Surrogate-model predictions for known or invented materials (not simulated directly)

ML-r²SCAN+rVV10 gives Y0.36Hf0.33Zr0.31Ox glass (remark: a learned potential made the glass) a density of 6.72 g/cm³.